At the ML-DFT-r2SCAN level, CsCo2Ni2Bi4Se11 [C2/m] shows an incompressibility of 32 GPa.

At the ML-DFT-r2SCAN level, CaZrPd₆(111) [P4/mmm] shows a surface energy σ of 1.6 J/m^2.

According to ML-DFT-r2SCAN, LaSmBi₂O₆(101̄1) [P6̄m2] (remark: 4f levels left out) has a VBM depth below vacuum of 4.9 eV.

At the ML-r2SCAN with HSE06 band edges level, Hf2Ga on O-terminated diamond(110) (remark: this method failed a lab check) shows an n-type Schottky barrier height of 3.0 eV.

According to ML-DFT-r2SCAN, YbMn₄Al₈(001) [I4/mmm] has a workfunction of 3.7 eV.

According to ML-DFT-r2SCAN, La₁₂As₄P₃Se₂N₃ [C2/m] has a shear modulus of 42 GPa.

At the ML-r2SCAN with HSE06's shift level, melt-quenched amorphous hafnium scandium oxynitride (Hf₀.₈₆Sc₀.₁₄O₁.₀₆₈N₀.₅₇₅) (remark: a learned potential made the glass; this method failed a lab check) shows an estimated optical band gap E_g from the Tauc plot of 3.5 eV.

According to ML-HSE06 with spin–orbit coupling, In0.375Ga0.625As0.4375P0.5625/Cd0.375Mg0.625S0.1875Se0.8125 on InP(001) (remark: this method failed a lab check) has a CBM of Cd₀.₃₇₅Mg₀.₆₂₅S₀.₁₈₇₅Se₀.₈₁₂₅ relative to In₀.₃₇₅Ga₀.₆₂₅As₀.₄₃₇₅P₀.₅₆₂₅ of 0.3 eV.

According to ML-DFT-r2SCAN, Ca₂Rh₃Zn(011̄2) [R3̄m] has a workfunction of 3.4 eV.

According to an ML model of a learned potential, melt-quenched amorphous S₀.₄₇Ga₀.₂₅Si₀.₂₁Ge₀.₀₇ has a mass density (ρ) of 2.9 g/cm3.

At the ML-r2SCAN+rVV10 with HSE06 band edges level, the 1L-HfSe₂/platinum (100) interface (remark: this method failed a lab check) shows an n-type Schottky barrier height of 0.5 eV.

According to ML-r2SCAN+rVV10, MgNi5P4 [P21/m] has an estimated E_gap of 0.0 eV.

At the ML-r2SCAN+rVV10 with HSE06 band edges level, a tellurium monovacancy (V_Te) in HgZn₂Te₃ [Cmc2₁] (under the most favorable growth conditions for the defect) (remark: further charges may be stable) shows a defect formation energy with E_F halfway between the VBM and CBM of 1.7 eV.

At the ML-DFT-r2SCAN level, Lu₄ZrIr₃O₁₄ [Cmce] shows a shear modulus of 91 GPa.

At the ML-DFT-r2SCAN level, the a-HfSiO₄–Cd₃Sc interface, with 4.5 O/nm² at the interface (remark: a learned potential made the glass) shows a work of separation with slabs frozen at the interface geometry of 2.4 J/m^2.

According to ML-DFT-r2SCAN, the Zn impurity in HCP Co at T = 750 K has a grain boundary segregation free energy of -0.1 eV.

According to ML-DFT-r2SCAN, VCrRuGe [F4̄3m] has an incompressibility of 202 GPa.

At the ML-DFT-r2SCAN level, Cs₄AmO₅ [I4] shows a lattice contribution to the thermal conductivity at 300 K (directional average, single isotope per element, r2SCAN + BTE) of 0.9 W m⁻¹ K⁻¹.

According to ML-r2SCAN+rVV10, BeGaBSe₄(110) [I4̄] has a VBM depth below vacuum of 6.0 eV.

At the ML-r2SCAN+rVV10 level, Y₃BiO [Pm3̄m] shows a formation energy of -1.5 eV per atom.

According to ML-r2SCAN+rVV10, Ga₃SbAs₂(010) [Imm2] has a VBM depth below vacuum of 5.0 eV.

At the ML-r2SCAN+rVV10 with HSE06 band edges level, NdZn (110) [Pm3̄m] deposited on germanium dioxide (101̄0) [P3₁21] (remark: this method failed a lab check; 4f levels left out) shows an n-type Schottky barrier height of 0.7 eV.

At the ML-DFT-HSE06 level, C₈H₈Br₂N₂OSTe [P1̄] shows an estimated E_gap of 2.5 eV.

According to ML-r2SCAN+rVV10 with HSE06 band edges, vanadium pentoxide (001) [P2₁/m] on a cadmium chloride (0001) [R3̄m] substrate has a VBM of V₂O₅ relative to CdCl₂ of -1.1 eV.